Surrogate-model predictions

compound  system  functional  result
4H-SiC  Cl_C-V_C pair carrying total charge +1  surrogate r2SCAN  migration barrier 4.18 eV
monoclinic HfO2  nearest-neighbour pair of the Re-on-Hf substitution and one Sn atom in place of a host Hf atom  ML-estimated HSE06  binding energy (Fermi level at mid-gap) 0.07 eV